Ga0.0625Al0.9375Sb/Ga0.5625Al0.4375Sb heterostructure, pseudomorphic on InAs(110) | ML-HSE06 + spin-orbit coupling (remark: this method failed a lab check) | valence band discontinuity ΔE_v (positive if higher in the first layer): -0.22 eV
C5CrMoTa5 (space group Cm), (1 1 2) slab | ML-r²SCAN | adsorption energy E_ads of H at the r2SCAN level: -0.86 eV
orthorhombic SiS2(100) on top of rhombohedral Ga2O3(01-12) | ML-r2SCAN+rVV10 with HSE06 band edges | valence band discontinuity ΔE_v (positive if higher in the film): 0.65 eV
ML HfSe2 contacted by Co(0001) | ML-r2SCAN+rVV10 with HSE06 band edges (remark: this method failed a lab check) | φ_Bn: 0.20 eV
face-centered cubic magnesium, dilute Ti impurity | ML-r²SCAN | solution energy relative to the elemental solute: 0.76 eV
amorphous Si80Al15Mg5 oxide | an ML model of a learned potential | density: 2.26 g/cm3
FeInO3 (space group R-3), (0001) slab | ML-r²SCAN | ionisation energy: 5.29 eV
ML PtSe2 contacted by RuAl(110) | ML-r2SCAN+rVV10 with HSE06 band edges (remark: this method failed a lab check) | φ_Bn: 1.11 eV
Li2SrCaBr6 (space group R3) | ML-r2SCAN+rVV10 (remark: without LO-TO splitting) | highest-frequency Γ mode without LO–TO splitting: 269 cm-1
AsC2Hf4Se (space group P-6m2) | ML-r²SCAN | estimated bandgap energy: 0.00 eV
amorphous As22Ge9Se41Te28 | an ML model of a learned potential | density: 4.64 g/cm3
Fr6K4Sc5Cr2Te10As3 (space group I-4c2) | ML-HSE | estimated bandgap energy: 0.92 eV
Ga0.6875In0.3125As/ZnS0.6875Se0.125Te0.1875 heterostructure, pseudomorphic on AlAs0.9375Sb0.0625(001) | ML-HSE06 + spin-orbit coupling (remark: this method failed a lab check) | valence band discontinuity ΔE_v (positive if higher in the first layer): 0.80 eV
InRh3Sn (space group R-3m), interstitial Rh (Rh_{i}) diffusion, path: the easiest | ML-r2SCAN on a learned potential's paths | migration energy ΔE_m: 1.05 eV
amorphous Zn23Si18O59 | ML-r²SCAN (remark: a learned potential made the glass) | static k value: 8.0
W (space group Im-3m), dilute Ti solute | ML-r²SCAN | solution energy relative to the elemental solute: -0.75 eV